# ML estimates for materials that may not exist (not calculations)

Calculations on C₃₂H₃₀S₂ (I4/m) with ML-r2SCAN+rVV10 yield an electron effective mass m* of 3.4 m₀. Calculations on amorphous La84W14B2 oxide with ML-r2SCAN with HSE06's shift (remark: a learned potential made the glass; this method failed a lab check) yield a predicted Tauc gap of 4.40 eV. With ML-r2SCAN and r2SCAN+rVV10, we obtain for Ag₂ZnGeTeS₃ (Cm) an electronic contribution to the dielectric constant of 7.81. With ML-DFT (r2SCAN), we obtain for glassy Si₀.₅₉Al₀.₂₈Y₀.₁₃O₁.₇₉₅ (remark: a learned potential made the glass) a form. energy of -3.08 eV/atom. Calculations on a film of cubic GeTe(100) on Sr₃Ti₂O₇(001) with ML-r2SCAN+rVV10 (remark: this method failed a lab check) yield a work of separation W_sep of 0.63 J/m2. Calculations on Sr2BiAgO6 (P21/c) with ML-DFT (r2SCAN) yield an electron effective mass m* of 2.9 m₀. Calculations on K4Mg2ScTeBr9 (R-3m) with ML-DFT (r2SCAN) yield an ε∞ (r2SCAN) of 3.23. With ML-r2SCAN+rVV10, we obtain for a VS₂ contact to ML InSe a work per unit area to rigidly separate the interface of 0.25 J/m2. With ML-r2SCAN+rVV10, we obtain for ordered MnTe₀.₅Se₀.₅S (P2/m) a shear modulus of elasticity of 17.3 GPa. With ML-hybrid DFT (HSE06), we obtain for AgCdAsO4 (P-3m1) a predicted VBM–CBM gap of 2.19 eV. With ML-HSE06 with spin–orbit coupling, we obtain for CdSe0.1875Te0.8125/Hg0.6875Cd0.3125Te on CdTe(001) (remark: this method failed a lab check) an electron barrier from CdSe₀.₁₈₇₅Te₀.₈₁₂₅ into Hg₀.₆₈₇₅Cd₀.₃₁₂₅Te of -0.65 eV. Calculations on Tl₃InSb₂S₂Se₄ (P2/m) with ML-DFT (r2SCAN) yield a static εr of 97. Calculations on ordered Ba₀.₈Ca₀.₂Se (Amm2) with ML-r2SCAN+rVV10 (remark: without LO-TO splitting) yield a highest Γ-point phonon frequency of 179 1/cm. With ML-DFT (r2SCAN), we obtain for Sc₃Al₁₄Ga₁₂ (P6̄) an E_f of -0.13 eV/atom. With ML-DFT (r2SCAN), we obtain for the (123) surface of Cu2MgGeSe4 (I-4) a γ_surf of 0.50 J/m2. With ML-r2SCAN+rVV10, we obtain for glassy Nb₀.₉₁Al₀.₀₉O₂.₄₁ (remark: a learned potential made the glass) an energy of formation from the elements of -2.86 eV/atom.